Machine-learning estimates, not calculations

formula  functional  remark  work per unit area to separate the interface into two free surfaces [J/m²]
Al(111) (Fm-3m)/Ca3VN3(010) (Cmcm) interface  ML-r²SCAN+rVV10  this method failed a lab check: work of separation  1.22